Estimates for ideal, clean interfaces

compound  theory  work of separation [J/m²]
NbGe2 (10-10) (P6222) with an YCu5 (10-10) (P6/mmm) overlayer  ML-estimated r²SCAN+rVV10  2.86